Estimates from a network trained on simulations for possibly hypothetical materials (not simulated directly).

We ran ML-r²SCAN on the v_Ga^0 defect in GaSn4 (P3121) (Ga-rich) and found that its formation enthalpy is 0.58 eV.